Estimated by a model fitted to DFT

With surrogate r2SCAN+rVV10, we obtain for a tetragonal CuAl₂(101)/trigonal Ti₆O(101̄0) stack a work of interfacial separation of 3.9 J/m². With surrogate r2SCAN+rVV10, we obtain for a trigonal Ag₂F(101̄0)/hexagonal ZrB₂(112̄0) stack a work of interfacial separation of 3.1 J/m². Calculations on F-43m GaSb(100) on R-3 MgTiO3(0001) with surrogate r2SCAN+rVV10 yield a work of interfacial separation of 0.7 J/m². Calculations on a cubic KBr(110)/hexagonal BN(0001) stack with surrogate r2SCAN+rVV10 yield a work of interfacial separation of 0.2 J/m². With surrogate r2SCAN+rVV10, we obtain for a cubic AlP(100)/hexagonal ZnO(112̄0) stack a work of interfacial separation of 2.7 J/m². Calculations on a cubic SrPd₂(110)/cubic Sc₃InN(110) stack with surrogate r2SCAN+rVV10 yield a work of interfacial separation of 2.6 J/m². Calculations on Pm-3m PdCu3(110) on P2/c ScNbO4(010) with surrogate r2SCAN+rVV10 (remark: this method failed a lab check: work of separation) yield a work of interfacial separation of 1.1 J/m². With surrogate r2SCAN+rVV10, we obtain for a hexagonal Co(0001)/hexagonal BaAgP(101̄0) stack (remark: this method failed a lab check: work of separation) a work of interfacial separation of 1.7 J/m². With surrogate r2SCAN+rVV10, we obtain for P-6m2 NbN(10-11) on P21/m In6S7(001) (remark: this method failed a lab check: work of separation) a work of interfacial separation of 2.7 J/m². Calculations on a hexagonal NbN(101̄0)/L10 MnPt(110) stack with surrogate r2SCAN+rVV10 yield a work of interfacial separation of 2.5 J/m². With surrogate r2SCAN+rVV10, we obtain for a cubic AlP(100)/orthorhombic Sb₂S₃(101) stack a work of interfacial separation of 0.9 J/m². Calculations on a cubic Laves phase ScNi₂(111)/cubic SrZrO₃(100) stack with surrogate r2SCAN+rVV10 (remark: this method failed a lab check: work of separation) yield a work of interfacial separation of 2.5 J/m². With surrogate r2SCAN+rVV10, we obtain for Pm-3m VIr3(111) on P2/c InNbO4(010) (remark: this method failed a lab check: work of separation) a work of interfacial separation of 1.9 J/m². With surrogate r2SCAN+rVV10, we obtain for P-3m1 Ta2C(10-10) on Cmce LaOS(201) (remark: this method failed a lab check: work of separation) a work of interfacial separation of 3 J/m². With surrogate r2SCAN+rVV10, we obtain for a cubic LaMg₂(111)/cubic Laves phase ZrW₂(111) stack a work of interfacial separation of 3.5 J/m². With surrogate r2SCAN+rVV10, we obtain for a bct Pa(110)/tetragonal Pb₂ZrTiO₆(100) [perovskite (110)] stack (remark: this method failed a lab check: work of separation) a work of interfacial separation of 3.7 J/m². Calculations on a tetragonal PbTiO₃(100)/rhombohedral KHoS₂(101̄4) stack with surrogate r2SCAN+rVV10 yield a work of interfacial separation of 1.6 J/m². Calculations on a cubic LaZn(100)/orthorhombic Sr₂In₂O₅(100) stack with surrogate r2SCAN+rVV10 (remark: this method failed a lab check: work of separation) yield a work of interfacial separation of 3.8 J/m². With surrogate r2SCAN+rVV10, we obtain for a cubic FeNi₃(100)/hexagonal Hf(101̄0) stack a work of interfacial separation of 4.8 J/m². Calculations on Pm-3m Ti3AlC(111) on P63/mmc Na3As(10-10) with surrogate r2SCAN+rVV10 (remark: this method failed a lab check: work of separation) yield a work of interfacial separation of 1.3 J/m². Calculations on Pnma CoB(001) on Fd-3m YRh2(110) with surrogate r2SCAN+rVV10 yield a work of interfacial separation of 4 J/m². Calculations on a cubic YZn(111)/α2-Ti₃Al(0001) stack with surrogate r2SCAN+rVV10 yield a work of interfacial separation of 3 J/m². With surrogate r2SCAN+rVV10, we obtain for P63/mmc Mg(10-10) on Fd-3m LaRh2(110) a work of interfacial separation of 2.5 J/m². Calculations on a tetragonal WSi₂(110)/cubic NaF(100) stack with surrogate r2SCAN+rVV10 (remark: this method failed a lab check: work of separation) yield a work of interfacial separation of 0.6 J/m². Calculations on Fm-3m ThN(111) on Cmcm ZrSi(001) with surrogate r2SCAN+rVV10 yield a work of interfacial separation of 2.7 J/m². Calculations on P4/mmm CuAu(101) on P63mc CdSe(10-10) with surrogate r2SCAN+rVV10 (remark: this method failed a lab check: work of separation) yield a work of interfacial separation of 1 J/m². Calculations on a B2 YAg(110)/hexagonal AlB₂(0001) stack with surrogate r2SCAN+rVV10 yield a work of interfacial separation of 3.1 J/m². With surrogate r2SCAN+rVV10, we obtain for a hexagonal Ti(0001)/rhombohedral RbDyS₂(0001) stack (remark: this method failed a lab check: work of separation) a work of interfacial separation of 0.4 J/m². With surrogate r2SCAN+rVV10, we obtain for a film of W(110) on VC(110) (remark: this method has passed no lab check, and failed one on pairs that react) a work of separation (WoS) of 5.7 J/m². With surrogate r2SCAN+rVV10, we obtain for C2/m Ga4GeO8(001) on R3m InSe(0001) a work of interfacial separation of 0.3 J/m². Calculations on a bcc Nb(110)/hexagonal SrPd₅(112̄1) stack with surrogate r2SCAN+rVV10 yield a work of interfacial separation of 4 J/m². With surrogate r2SCAN+rVV10, we obtain for a tetragonal FeNi(100)/tetragonal SnO(001) stack (remark: this method failed a lab check: work of separation) a work of interfacial separation of 1.5 J/m².